Values estimated by a neural network for known or invented materials:

TlInCuAgTe4 in I-4, #82, neutral Te monovacancy, Te-rich regime; ML-r2SCAN+rVV10; defect formation energy: 1.7 eV
RuBiS in Pc, #7, neutral Ru monovacancy, Ru-rich regime; ML-r2SCAN+rVV10; defect formation energy: 2.1 eV